Estimates for ideal, clean interfaces

Li(110) on LaScO3(010) (orthorhombic perovskite structure) by surrogate r2SCAN+rVV10 (remark: this method failed a lab check: a work of adhesion's change between two substrates) -> interface separation energy 1.9 J m-2